| formula | space group | case | theory | remark | result |
|---|---|---|---|---|---|
| gallium(II) selenide | R3m | I replacing Se, growth conditions giving the lowest defect formation energy | ML-r²SCAN+rVV10 with HSE06 band edges | further charges may be stable | E_form (E_F at midgap) 1.42 eV |
| TlPd2TiO5 | P-3m1 | - | ML-r2SCAN meta-GGA | - | estimated energy band gap 0.00 eV |
| TiRhPtZn | Cm | - | ML-HSE06 hybrid DFT | - | estimated energy band gap 0.00 eV |
| HgTi₃S₆ | R3̄ | Hg_Ti + Ti_Hg antisite pair, charge: 0 | ML-r2SCAN meta-GGA | - | antisite pair formation energy (nearby sites) 1.89 eV |